# Values estimated by a neural network

Calculations on CoPO5 (#19) with ML-r2SCAN+U shifted to the HSE06 gap yield an estimated onset above band gap of 0.046 eV.
Calculations on RbAgSiO3 (#73) with ML-r2SCAN shifted to the HSE06 gap yield an estimated onset above band gap of 0.721 eV.
With ML-r2SCAN shifted to the HSE06 gap, we obtain for Ca3Rh2H12 (P-3m1) an estimated onset above band gap of 0.532 eV.
Calculations on sodium strontium protactinium telluride (Na2Sr3PaTe6) (#12) with ML-r2SCAN+rVV10 shifted to the HSE06 gap yield an estimated onset above band gap of 0.672 eV.
With ML-r2SCAN+U shifted to the HSE06 gap, we obtain for CaMn2CdW2O12 (C2/c) an estimated onset above band gap of 0.162 eV.
With ML-r2SCAN shifted to the HSE06 gap, we obtain for yttrium cobalt oxide (YCo7O12) (#24) an estimated onset above band gap of 0.160 eV.
With ML-r2SCAN+U+rVV10 shifted to the HSE06 gap, we obtain for Pb5H6N2NiO6 (#9) an estimated onset above band gap of 0.223 eV.
With ML-r2SCAN shifted to the HSE06 gap, we obtain for sodium copper gallium fluoride (NaCuGaF6) (#163) an estimated onset above band gap of 0.042 eV.
Calculations on C14H19BrO (P21/m) with ML-r2SCAN+rVV10 shifted to the HSE06 gap yield an estimated onset above band gap of 0.072 eV.
With ML-r2SCAN+rVV10 shifted to the HSE06 gap, we obtain for CsRbNaUS4 (#9) an estimated onset above band gap of 0.254 eV.
Calculations on silver protactinium cadmium selenide (AgPaCdSe4) (#74) with ML-r2SCAN shifted to the HSE06 gap yield an estimated onset above band gap of 0.208 eV.
Calculations on barium indium oxide (Ba3In4O9) (#2) with ML-r2SCAN shifted to the HSE06 gap yield an estimated onset above band gap of 0.278 eV.
Calculations on C4H14Cl2N2 (#14) with ML-r2SCAN+rVV10 shifted to the HSE06 gap yield an estimated onset above band gap of 0.124 eV.
With ML-r2SCAN+rVV10 shifted to the HSE06 gap, we obtain for lithium lead tin chloride (Li2PbSnCl8) (#2) an estimated onset above band gap of 0.237 eV.
Calculations on NpSe2BrH (P-1) with ML-r2SCAN+rVV10 shifted to the HSE06 gap yield an estimated onset above band gap of 0.120 eV.
Calculations on Sr3GeO5 (#140) with ML-r2SCAN shifted to the HSE06 gap yield an estimated onset above band gap of 0.279 eV.
With ML-r2SCAN+rVV10 shifted to the HSE06 gap, we obtain for potassium yttrium actinium sulfide (K3YAc2S6) (#12) an estimated onset above band gap of 0.277 eV.
With ML-r2SCAN shifted to the HSE06 gap, we obtain for thallium silver fluoride (TlAg5F6) (#12) an estimated onset above band gap of 0.491 eV.
Calculations on cobalt tin fluoride (CoSnF4) (#15) with ML-r2SCAN+U shifted to the HSE06 gap yield an estimated onset above band gap of 0.201 eV.
Calculations on SrGa2O(BO3)2 (#155) with ML-r2SCAN shifted to the HSE06 gap yield an estimated onset above band gap of 0.259 eV.
With ML-r2SCAN+rVV10 shifted to the HSE06 gap, we obtain for C6H8TiN8O4 (#58) an estimated onset above band gap of 0.062 eV.
Calculations on Ba2SrMg2ZnC6O18 (#148) with ML-r2SCAN shifted to the HSE06 gap with spin–orbit coupling yield an estimated onset above band gap of 0.430 eV.
Calculations on K3RbSn4Sb2As2 (#2) with ML-r2SCAN+rVV10 shifted to the HSE06 gap yield an estimated onset above band gap of 0.204 eV.
Calculations on Cu2Fe2Si4O13 (#11) with ML-r2SCAN+U shifted to the HSE06 gap yield an estimated onset above band gap of 0.045 eV.